# Estimates from a network trained on simulations

ε-GaSe (0001) covered by fcc Au (100) by ML-r²SCAN+rVV10 with HSE06 band edges (remark: this method failed a lab check) -> Schottky barrier Φ_n 0.67 eV
cubic ZnGa2O4 (100) covered by fcc Al (100) by ML-r²SCAN+rVV10 with HSE06 band edges (remark: this method failed a lab check) -> Schottky barrier Φ_n 0.24 eV